Estimates for ideal, clean interfaces

Q: What does ML-predicted r²SCAN+rVV10 give for Pm-3m MgPd(110) on P-4m2 InGaP2(112) [zincblende (110)] (remark: this method failed a lab check: work of separation)?
A: The work of separation is 1.68 J m⁻².